InWO4 (indium tungsten oxide) [C2/m, #12], neutral W vacancy (V_W), tungsten-rich environment
functional: ML-r2SCAN+U
formation energy: 5.87 eV